Crystal	Symmetry	Functional	Remark	Result
rhombohedral C₃Nb₂Re₂	R3̄m	ML-r²SCAN	-	predicted electronic band gap 0.00 eV
P63/mmc Ti2AlN(0001) on I4/mmm WSi2(110)	-	ML-r2SCAN+rVV10	this method failed a lab check	work per unit area to separate the interface into two free surfaces 5.21 J m⁻²
TiHf4W2	P1	ML-r²SCAN	-	E_form 0.01 eV/atom
cubic Cl₆Fr₂RbY	Fm3̄m	ML-r2SCAN+rVV10	-	hole effective mass 3.4 mₑ